Machine-learning estimates, not calculations

monoclinic ZrO2 in P21/c, Ti on Zr's site next to interstitial Cr by ML-predicted HSE06 (remark: shallow levels aren't counted) → (4+/3+) level relative to the valence band maximum 0.22 eV
3C-SiC in F-43m, Al on Si's site next to N on C's site by ML-HSE06 → pair binding energy (E<sub>F</sub> at the CBM, isolated defects minus complex) 0.95 eV
c-boron nitride, complex formed by a C substitutional on N and a P substitutional on N by surrogate HSE06 (remark: shallow levels aren't counted) → (+/0) level relative to the valence band maximum 1.34 eV
diamond cubic elemental silicon in Fd-3m, complex formed by a F interstitial defect and a N interstitial defect by ML-estimated HSE06 → pair binding energy (F<sub>i</sub>[+] + N<sub>i</sub>[-] ⇌ (F<sub>i</sub>-N<sub>i</sub>)[0], isolated defects minus complex) 2.15 eV